ML-r2SCAN meta-GGA gives a single niobium impurity atom in fcc copper an enthalpy of solution from the pure element of 1.32 eV. ML-r2SCAN+rVV10 gives a single nickel impurity atom in carbon (C) (#194) an enthalpy of solution from the pure element of 5.54 eV. ML-r2SCAN meta-GGA gives a dilute Ir solute in Ag (P63/mmc) an enthalpy of solution from the pure element of 1.54 eV. ML-r2SCAN+rVV10 predicts that a single silver impurity atom in bismuth (Bi) (#166) has an enthalpy of solution from the pure element of 1.09 eV.